# Properties predicted by machine learning for real and hypothetical materials (not calculations)

ML-r²SCAN predicts that MnFe2B4 (Immm, #71) has a plasma energy ħω_p of 2.80 eV. ML-r²SCAN predicts that CuAu2Sn2Ge2 (C2/m) has a plasma energy ħω_p of 6.09 eV. ML-r²SCAN gives LaMgNbFe2 (I-4m2, #119) a plasma energy ħω_p of 2.31 eV. ML-r²SCAN gives Ba2PtZn6 (P-3m1, #164) a plasma energy ħω_p of 4.05 eV. ML-r²SCAN predicts that MgPt2In4 (P4322, #95) has a plasma energy ħω_p of 4.52 eV. ML-r²SCAN gives Y2Pt2Zn (C2/c, #15) a plasma energy ħω_p of 3.09 eV. ML-r²SCAN predicts that MgZr5Sc5In4 (P3, #143) has a plasma energy ħω_p of 1.86 eV. ML-r²SCAN gives Zr2Dy4Ga3C3 (C2/c) a plasma energy ħω_p of 2.44 eV.